Within ML-r2SCAN+rVV10, Sr₃Sn (Cmcm) is found to have a bulk elastic modulus of 22 GPa.